Surrogate-model predictions

| crystal | method | remark | result |
|---|---|---|---|
| Cu (100) [Fm-3m]/Ti5Si3 (0001) [P6_3/mcm] interface | ML-predicted r²SCAN+rVV10 | - | ideal work of separation (W_sep) 3.25 J m-2 |
| TiSi2 (111) [Fddd]/Ge2ON2 (100) [Cmc2_1] interface | ML-predicted r²SCAN+rVV10 | this method failed a lab check: work of separation | ideal work of separation (W_sep) 2.4 J m-2 |
| ScSi (010) [Cmcm]/Cu2SnS3 (010) [Cc] interface | ML-predicted r²SCAN+rVV10 | this method failed a lab check: work of separation | ideal work of separation (W_sep) 2.05 J m-2 |
| La (0001) [P6_3/mmc]/MoO2 (10-1) [P2_1/c] interface | ML-predicted r²SCAN+rVV10 | - | ideal work of separation (W_sep) 3.15 J m-2 |
| C (110) [Fd-3m]/GdAlO3 (100) [Pnma] interface | ML-predicted r²SCAN+rVV10 | - | ideal work of separation (W_sep) 1.81 J m-2 |
| MoTe2 (001) [P2_1/m]/Ir (110) [Fm-3m] interface | ML-predicted r²SCAN+rVV10 | - | ideal work of separation (W_sep) 1.97 J m-2 |
| Cu (001) bonded to fluorite-structured CoSi2 (110) | ML-predicted r²SCAN+rVV10 | this method has passed no lab check, and failed one on pairs that react | separation work 3.26 J m-2 |
| Hf (0001) [P6_3/mmc]/TiSb2 (112) [I4/mcm] interface | ML-predicted r²SCAN+rVV10 | - | ideal work of separation (W_sep) 3.29 J m-2 |
| ScGe (001) [Cmcm]/CoSi2 (110) [Fm-3m] interface | ML-predicted r²SCAN+rVV10 | - | ideal work of separation (W_sep) 2.48 J m-2 |
| Ni3N (0001) [P6_322]/ZrTe5 (010) [Cmcm] interface | ML-predicted r²SCAN+rVV10 | - | ideal work of separation (W_sep) 1.47 J m-2 |
| Mg (10-10) [P6_3/mmc]/BiVO4 (110) [C2/c] interface | ML-predicted r²SCAN+rVV10 | this method failed a lab check: work of separation | ideal work of separation (W_sep) 1.59 J m-2 |
| Fddd SrN6(001) on Pnma Li3PO4(101) | ML-predicted r²SCAN+rVV10 | - | ideal work of separation (W_sep) 0.77 J m-2 |
| Sc2C (0001) [P-3m1]/YB2 (10-11) [P6/mmm] interface | ML-predicted r²SCAN+rVV10 | - | ideal work of separation (W_sep) 2.44 J m-2 |
| RbH (110) [Fm-3m]/Ba2SnO4 (001) [I4/mmm] interface | ML-predicted r²SCAN+rVV10 | - | ideal work of separation (W_sep) 0.45 J m-2 |
| Bi4O7 (010) [P-1]/TlErS2 (0001) [R-3m] interface | ML-predicted r²SCAN+rVV10 | - | ideal work of separation (W_sep) 0.6 J m-2 |
| Pt3Ge2 (100) [Pnma]/CoGa (110) [Pm-3m] interface | ML-predicted r²SCAN+rVV10 | - | ideal work of separation (W_sep) 3 J m-2 |